Estimates, from a fitted model

For each compound: ML-estimated heat conductivity [W/(m K)]; ML-estimated melting temperature T_m [K]; ML-estimated atomic volume Ω [Å³]; ML-estimated modulus of compression [GPa]; ML-estimated Debye temperature [K]
Ag9S6Bi: 0.208, 996, 20, 54, 150
RhSi2: 42.1, 1582, 14.7, 183, 390
K2DyCl5: 1.03, 918, 29, 18.3, 200
K5ZrAs3: 1.08, 1142, 33, 20.7, 200
Mo0.85Re0.15: 49.3, 2627, 15.4, 280, 430
orthorhombic MgNiPtO4 (Imma, orthorhombic): 6.7, 1867, 10.8, 172, 430
YLuH2F8: 3.02, 862, 11.2, 75, 360
Na2Si2Ni2TeO10: 2.52, 1520, 11.5, 102, 510
Gd3NbO7: 0.99, 2280, 13.6, 132, 420
NaTlTe2: 0.70, 796, 32, 20.3, 130
Cu3NbS3.54Se0.46: 2.87, 1383, 20, 44.7, 290
MgZn4H6O8: 4.04, 972, 10.6, 53, 380
monoclinic FeTi2 (P21/c, monoclinic): 16.9, 1576, 14.8, 143, 440
SbFePd2: 13.9, 1256, 15.7, 134, 210
MnGePAs: 5.7, 1056, 20, 64, 300
BPb3F9: 0.67, 809, 15.2, 35.1, 190